Estimates for ideal, clean interfaces

Crystal, Method, Remark, Work of separation [J/m²]
ScGe2(010) [Cmcm] deposited on Cu6Sn5(001) [C2/c], ML-estimated r²SCAN+rVV10, -, 2.03
LaPd3(100) [Pm-3m] deposited on ZrN(100) [Fm-3m], ML-estimated r²SCAN+rVV10, -, 2.71
PtTe2(0001) [P-3m1] deposited on Ca2GeO4(101) [Pnma], ML-estimated r²SCAN+rVV10, this method failed a lab check: work of separation, 0.44
Bi(01-15) [R-3m] deposited on Bi2O2Te(103) [I4/mmm], ML-estimated r²SCAN+rVV10, this method failed a lab check: work of separation, 0.53
ZrB12(100) [Fm-3m] deposited on Ca2Ge(001) [Pnma], ML-estimated r²SCAN+rVV10, this method failed a lab check: work of separation, 2.15
CaAgAs(0001) [P-62m] deposited on SrMg2N2(0001) [P-3m1], ML-estimated r²SCAN+rVV10, -, 0.78
PtSi(011) [Pnma] deposited on FePd(101) [P4/mmm], ML-estimated r²SCAN+rVV10, -, 2.94
Mo(110) [Im-3m] deposited on NbGa3(001) [I4/mmm], ML-estimated r²SCAN+rVV10, -, 4.75